Output of a DFT surrogate:

Calculations on La2Zn5In3 (space group Ibam) with ML-r2SCAN meta-GGA yield an imaginary dielectric function ε_2 (interband only) at 0.75 eV of 31.0.

With ML-r2SCAN meta-GGA, we obtain for SrNi4PtGe2 (space group R3m) an imaginary dielectric function ε_2 (interband only) at 0.75 eV of 32.3.

With ML-r2SCAN meta-GGA, we obtain for monoclinic Th4BiAs7S4 (space group Pm, #6) an imaginary dielectric function ε_2 (interband only) at 0.75 eV of 9.7.

With ML-r2SCAN meta-GGA, we obtain for orthorhombic NiHf5Rh6 (space group Immm, #71) an imaginary dielectric function ε_2 (interband only) at 0.75 eV of 42.7.

With ML-r2SCAN meta-GGA, we obtain for orthorhombic Ir4ZnGa3 (space group Pmmm, #47) an imaginary dielectric function ε_2 (interband only) at 0.75 eV of 17.1.

With ML-r2SCAN meta-GGA, we obtain for Pd2Ag3As2 (space group C2/m) an imaginary dielectric function ε_2 (interband only) at 0.75 eV of 45.9.

Calculations on rhombohedral NiSn2Bi2Se2O2 (space group R3, #146) with ML-r2SCAN+rVV10 yield an imaginary dielectric function ε_2 (interband only) at 0.75 eV of 14.7.

Calculations on hexagonal Sc5Sn3Se (space group P6_3/mcm, #193) with ML-r2SCAN meta-GGA yield an imaginary dielectric function ε_2 (interband only) at 0.75 eV of 26.6.

With ML-r2SCAN meta-GGA, we obtain for trigonal MgIr2Zn3Pt2 (space group P3m1, #156) an imaginary dielectric function ε_2 (interband only) at 0.75 eV of 42.8.

Calculations on cubic CaRuAl3 (space group Pm-3m, #221) with ML-r2SCAN meta-GGA yield an imaginary dielectric function ε_2 (interband only) at 0.75 eV of 9.6.

Calculations on orthorhombic Ac2Si2Zn (space group Cmmm, #65) with ML-r2SCAN meta-GGA yield an imaginary dielectric function ε_2 (interband only) at 0.75 eV of 26.7.

With ML-r2SCAN meta-GGA, we obtain for Sm3AlGa20Cu3Rh (space group P-62m) an imaginary dielectric function ε_2 (interband only) at 0.75 eV of 86.

Calculations on monoclinic Sb5ZnIr4 (space group C2/m, #12) with ML-r2SCAN meta-GGA yield an imaginary dielectric function ε_2 (interband only) at 0.75 eV of 31.9.

With ML-r2SCAN meta-GGA, we obtain for hexagonal DyCdGa (space group P6_3mc, #186) an imaginary dielectric function ε_2 (interband only) at 0.75 eV of 12.1.

With ML-r2SCAN meta-GGA, we obtain for Ni15RhZn4 (space group P4/mmm) an imaginary dielectric function ε_2 (interband only) at 0.75 eV of 72.

Calculations on tetragonal CrMn2Co (space group P4/mmm, #123) with ML-r2SCAN meta-GGA yield an imaginary dielectric function ε_2 (interband only) at 0.75 eV of 22.0.

Calculations on hexagonal La3Ga2Ni3Ge4Rh6 (space group P6/mmm, #191) with ML-r2SCAN meta-GGA yield an imaginary dielectric function ε_2 (interband only) at 0.75 eV of 42.5.

Calculations on monoclinic Mg7Sn3 (space group C2/m, #12) with ML-r2SCAN meta-GGA yield an imaginary dielectric function ε_2 (interband only) at 0.75 eV of 35.7.

With ML-r2SCAN meta-GGA, we obtain for Ti2VNi (space group P4/mmm) an imaginary dielectric function ε_2 (interband only) at 0.75 eV of 59.

With ML-r2SCAN meta-GGA, we obtain for Ag3RuPo4 (space group I-42m) an imaginary dielectric function ε_2 (interband only) at 0.75 eV of 32.4.

With ML-r2SCAN meta-GGA, we obtain for tetragonal Sc3Co2Pt (space group P4/mmm, #123) an imaginary dielectric function ε_2 (interband only) at 0.75 eV of 16.4.

With ML-r2SCAN meta-GGA, we obtain for triclinic Mg8Co2AgPt3Au4 (space group P1, #1) an imaginary dielectric function ε_2 (interband only) at 0.75 eV of 61.

Calculations on monoclinic La3Cu8Ga3 (space group C2/m, #12) with ML-r2SCAN meta-GGA yield an imaginary dielectric function ε_2 (interband only) at 0.75 eV of 59.

With ML-r2SCAN meta-GGA, we obtain for tetragonal Ti3Ir2Ga (space group P4/mmm, #123) an imaginary dielectric function ε_2 (interband only) at 0.75 eV of 37.9.

With ML-r2SCAN meta-GGA, we obtain for orthorhombic Sc3Ru2PdMg3 (space group Cmc2_1, #36) an imaginary dielectric function ε_2 (interband only) at 0.75 eV of 55.

Calculations on tetragonal CeLiGe (space group P4/nmm, #129) with ML-r2SCAN meta-GGA yield an imaginary dielectric function ε_2 (interband only) at 0.75 eV of 14.0.

Calculations on LaZr2MgSe2 (space group P4/mmm) with ML-r2SCAN meta-GGA yield an imaginary dielectric function ε_2 (interband only) at 0.75 eV of 22.5.

Calculations on YTi5AlTeN3 (space group P-6m2) with ML-r2SCAN meta-GGA yield an imaginary dielectric function ε_2 (interband only) at 0.75 eV of 41.6.

With ML-r2SCAN meta-GGA, we obtain for trigonal Ta7V2Cr2PdRh4 (space group P-3m1, #164) an imaginary dielectric function ε_2 (interband only) at 0.75 eV of 70.

With ML-r2SCAN meta-GGA, we obtain for tetragonal KMn5Ge3 (space group P4/nmm, #129) an imaginary dielectric function ε_2 (interband only) at 0.75 eV of 21.8.

Calculations on orthorhombic Sc5MgIn4 (space group Pmmm, #47) with ML-r2SCAN meta-GGA yield an imaginary dielectric function ε_2 (interband only) at 0.75 eV of 33.6.

Calculations on rhombohedral Ti4Ag4C3 (space group R-3m, #166) with ML-r2SCAN meta-GGA yield an imaginary dielectric function ε_2 (interband only) at 0.75 eV of 57.